According to ML-r2SCAN+rVV10 with HSE06 band edges, orthorhombic Sr2Nb2O7 (010) deposited on orthorhombic PbZrO3 (011) has a valence band step from the substrate to the film of -1.5 eV.

According to ML-r2SCAN+rVV10 with HSE06 band edges, cubic Rb2PtCl6 (110) deposited on γ-Bi2MoO6 (100) has a valence band step from the substrate to the film of -0.4 eV.

At the ML-r2SCAN+rVV10 with HSE06 band edges level, Imma Zn2SnO4(001) [spinel (100)] on P4/nmm TmOI(001) (remark: 4f levels left out) shows a valence band step from the substrate to the film of 0.3 eV.

According to ML-r2SCAN+rVV10 with HSE06 band edges, hexagonal GdInO3 (10-10) deposited on monoclinic Zn3Mo2O9 (001) (remark: 4f levels left out) has a valence band step from the substrate to the film of 0.1 eV.

At the ML-r2SCAN+rVV10 with HSE06 band edges level, R-3m Ba3P2O8(0001) on Pca21 HfO2(210), fit 3 shows a valence band step from the substrate to the film of -0.2 eV.

According to ML-r2SCAN+rVV10 with HSE06 band edges, P-3m1 CaMg2N2(0001) on F-43m GaSb(110) has a valence band step from the substrate to the film of -0.5 eV.

According to ML-r2SCAN+rVV10 with HSE06 band edges, rhombohedral LaAlO3 (10-14) deposited on cubic CdTe (110) has a valence band step from the substrate to the film of -2.5 eV.

According to ML-r2SCAN+rVV10 with HSE06 band edges, hexagonal AlN (11-20) deposited on rhombohedral Bi2Te2S (0001) has a valence band step from the substrate to the film of -1.1 eV.

At the ML-r2SCAN+rVV10 with HSE06 band edges level, orthorhombic Ag2SO4 (111) deposited on cubic BaSnO3 (100) shows a valence band step from the substrate to the film of 0.5 eV.

According to ML-r2SCAN+rVV10 with HSE06 band edges, tetragonal AuI (001) deposited on rhombohedral RbSmO2 (10-11) (remark: 4f levels left out) has a valence band step from the substrate to the film of 0.4 eV.

At the ML-r2SCAN+rVV10 with HSE06 band edges level, cubic Li2Te (111) deposited on orthorhombic LaGaO3 (100) shows a valence band step from the substrate to the film of 2.9 eV.

According to ML-r2SCAN+rVV10 with HSE06 band edges, MoSi2-type OsAl2 (110) deposited on cubic PbTe (100) has a valence band step from the substrate to the film of 0.3 eV.

According to ML-r2SCAN+rVV10 with HSE06 band edges, orthorhombic PbO (100) deposited on tetragonal Sr2ZnN2 (001) has a valence band step from the substrate to the film of -2.4 eV.

At the ML-r2SCAN+rVV10 with HSE06 band edges level, hexagonal CdS (11-20) deposited on cubic BaSe (100) shows a valence band step from the substrate to the film of -0.3 eV.

At the ML-r2SCAN+rVV10 with HSE06 band edges level, cubic KMgF3 (100) deposited on rhombohedral Sr2NI (10-14) shows a valence band step from the substrate to the film of -5.5 eV.

According to ML-r2SCAN+rVV10 with HSE06 band edges, C2/c CaGa4O7(20-1) on I-43m Li3NbO4(100) has a valence band step from the substrate to the film of 0.3 eV.

According to ML-r2SCAN+rVV10 with HSE06 band edges, tetragonal AgAlSe2 (101) deposited on tetragonal Cu2CdSiTe4 (110) has a valence band step from the substrate to the film of -0.8 eV.

At the ML-r2SCAN+rVV10 with HSE06 band edges level, α-BiTaO4 (100) deposited on orthorhombic ZnSiN2 (100), coincidence cell 4 shows a valence band step from the substrate to the film of -1.0 eV.

According to ML-r2SCAN+rVV10 with HSE06 band edges, Pnma CaTiO3(010) on I-4 ZnAl2Te4(100) has a valence band step from the substrate to the film of -0.4 eV.

At the ML-r2SCAN+rVV10 with HSE06 band edges level, orthorhombic Ba2ZnSb2 (010) deposited on SiC (110) [F-43m] shows a valence band step from the substrate to the film of 1.4 eV.

According to ML-r2SCAN+rVV10 with HSE06 band edges, Fm-3m MgO(100) on R-3m MgCN2(11-20) has a valence band step from the substrate to the film of -0.7 eV.

At the ML-r2SCAN+rVV10 with HSE06 band edges level, Fm-3m MgSe(100) on Fm-3m TmN(100) (remark: 4f levels left out) shows a valence band step from the substrate to the film of -0.8 eV.

At the ML-r2SCAN+rVV10 with HSE06 band edges level, tetragonal AlInP2 (100) [zincblende (110)] deposited on wurtz-stannite Cu2HgSiS4 (010) shows a valence band step from the substrate to the film of 0.2 eV.

At the ML-r2SCAN+rVV10 with HSE06 band edges level, cubic MgAl2O4 (111) deposited on cubic KMgF3 (100) shows a valence band step from the substrate to the film of 3.2 eV.

According to ML-r2SCAN+rVV10 with HSE06 band edges, cubic LiCl (100) deposited on cubic InP (100), coincidence cell 2 has a valence band step from the substrate to the film of -3.2 eV.

According to ML-r2SCAN+rVV10 with HSE06 band edges, cubic CsPbF3 (100) deposited on rhombohedral B6P (0001) has a valence band step from the substrate to the film of 0.8 eV.

According to ML-r2SCAN+rVV10 with HSE06 band edges, Pm-3m BaZrO3(110) on Pm-3m SrTiO3(110) has a valence band step from the substrate to the film of -0.3 eV.

According to ML-r2SCAN+rVV10 with HSE06 band edges, pyrochlore La2Zr2O7 (110) deposited on cubic AlAs (100) has a valence band step from the substrate to the film of -3.1 eV.

According to ML-r2SCAN+rVV10 with HSE06 band edges, orthorhombic Si2N2O (100) deposited on hexagonal ZnS (0001)B [4H polytype], coincidence cell 2 has a valence band step from the substrate to the film of -0.8 eV.

At the ML-r2SCAN+rVV10 with HSE06 band edges level, cubic ZnS (100) deposited on cubic InAs (110) shows a valence band step from the substrate to the film of -1.2 eV.

At the ML-r2SCAN+rVV10 with HSE06 band edges level, zinc-blende BeTe (110) deposited on cubic C (100) shows a valence band step from the substrate to the film of 0.0 eV.

According to ML-r2SCAN+rVV10 with HSE06 band edges, Pbcn Rh2S3(001) on R-3m B(10-11) has a valence band step from the substrate to the film of -0.5 eV.